Approximate values: calculated results with some random noise added.

Result for a defect pair of yttrium-site silicon and oxygen-site nitrogen (Si_{Y}–N_{O}) in bixbyite Y2O3, approximate PBE0 level, binding energy (positive if they attract) (N_O(-1) + Si_Y(+1) → N_O–Si_Y(0)): about 1.15 eV.
In the case of a defect pair of a tellurium monovacancy and tellurium-site arsenic (V_{Te}–As_{Te}) in CdTe (remark: the host may rearrange around As_Te(+1)), the binding energy (positive if they attract) (Fermi level at the valence band's top) from approximate HSE is about -0.3 eV.
According to approximate PBE0, the binding energy (positive if they attract) (Ge_Al(+1) + S_N(+1) → Ge_Al–S_N(+2)) for a defect pair of nitrogen-site sulfur and aluminum-site germanium (S_{N}–Ge_{Al}) in AlN equals -0.78 eV.
The approximate r²SCAN prediction for the binding energy (positive if they attract) (Mg_Ga(-1) + v_Ga(-1) → Mg_Ga–v_Ga(-2)) of a defect pair of a gallium monovacancy and gallium-site magnesium (V_{Ga}–Mg_{Ga}) in GaAs (remark: Mg_Ga–v_Ga can rearrange into a lower defect; v_Ga can rearrange into a lower defect) is about -0.4 eV.
The value we adopt for the approximate HSE binding energy (positive if they attract) (C_O(-2) + La_Zr(-1) → C_O–La_Zr(-3)) of a defect pair of zirconium-site lanthanum and oxygen-site carbon (La_{Zr}–C_{O}) in HfZrO4 (Pc, an ordered alloy) is -1.03 eV.
The approximate r²SCAN binding energy (positive if they attract) (v_N(+1) + v_Si(-1) → v_N–v_Si(0)) for a defect pair of a silicon monovacancy and a nitrogen monovacancy (V_{Si}–V_{N}) in beta-Si3N4 (remark: v_Si can rearrange into a lower defect) is 3.72 eV.
Result for Zr on Si's site next to a vacancy of Si in α-quartz SiO2 (P3221) (remark: Zr_Si–v_Si can rearrange into a lower defect), approximate r²SCAN level, binding energy (positive if they attract) (Zr_Si(0) + v_Si(0) → Zr_Si–v_Si(0)): 2.34 eV.
Estimated binding energy (positive if they attract) (C_N(0) + In_Ga(0) → C_N–In_Ga(0)) for a defect pair of gallium-site indium and nitrogen-site carbon (In_{Ga}–C_{N}) in GaN (approximate HSE): 0.25 eV.
Property: binding energy (positive if they attract) (N_O(+2) + P_Si(+1) → N_O–P_Si(+3)); system: a defect pair of silicon-site phosphorus and oxygen-site nitrogen (P_{Si}–N_{O}) in zircon (ZrSiO4) (remark: the host may rearrange around N_O–P_Si(+3)); approximate HSE value: about -0.67 eV.
For a system consisting of a defect pair of the nitrogen self-interstitial and aluminum-site scandium (N_{i}–Sc_{Al}) in AlN, the approximate PBE0 binding energy (positive if they attract) (Sc_Al(0) + N_i(-3) → Sc_Al–N_i(-3)) is about 1.43 eV.
